According to ML-r²SCAN+rVV10, FeGeSb (R-3m) has a speed of longitudinal sound waves of 4.04 km/s. According to ML-DFT (r2SCAN), TmRhMg (Pnma) has a speed of longitudinal sound waves of 4.08 km/s. At the ML-DFT (r2SCAN) level, Zn3Pd7 (C2/m) shows a speed of longitudinal sound waves of 4.58 km/s. According to ML-DFT (r2SCAN), Mg4Pd2GaZn (P-6m2) has a speed of longitudinal sound waves of 4.96 km/s. At the ML-DFT (r2SCAN) level, PrCrRh (Pnma) shows a speed of longitudinal sound waves of 3.97 km/s. According to ML-r²SCAN+U, BaMn2U4O11 (C2/c) has a speed of longitudinal sound waves of 4.99 km/s. At the ML-DFT (r2SCAN) level, Zr3SbZn2 (Fmm2) shows a speed of longitudinal sound waves of 5.15 km/s. According to ML-DFT (r2SCAN), Ca2IrC2 (C2/m) has a speed of longitudinal sound waves of 4.68 km/s. At the ML-DFT (r2SCAN) level, Y4Mg3Ag (C222) shows a speed of longitudinal sound waves of 4.37 km/s. According to ML-DFT (r2SCAN), Mg5Zr3Ru4 (P4/mmm) has a speed of longitudinal sound waves of 5.13 km/s. At the ML-DFT (r2SCAN) level, TaTcFeGe (F-43m) shows a speed of longitudinal sound waves of 5.92 km/s. According to ML-DFT (r2SCAN), CsScO2 (R-3c) has a speed of longitudinal sound waves of 5.52 km/s. At the ML-DFT (r2SCAN) level, Pt7SnAu2 (I4/mmm) shows a speed of longitudinal sound waves of 3.78 km/s. At the ML-r²SCAN+rVV10 level, Sc4SbGe2S (P2/m) shows a speed of longitudinal sound waves of 5.53 km/s. According to ML-r²SCAN+rVV10, C6H15N3OP2 (P-3) has a speed of longitudinal sound waves of 3.90 km/s. At the ML-DFT (r2SCAN) level, Zr3Sc9Mo4N5 (Pm-3m) shows a speed of longitudinal sound waves of 6.77 km/s.